Li$_{15}$Al$_2$Ca$_2$ in P3m1
functional: ML-r²SCAN
bulk modulus: 17.0 GPa

LaNi2P4 in I4/mmm
functional: ML-r²SCAN
bulk modulus: 123 GPa

Rb8Mo3O12(PO4) in P-1
functional: ML-r2SCAN+U
bulk modulus: 25.9 GPa

Pd2Se3 in R-3m
functional: ML-r²SCAN
bulk modulus: 53 GPa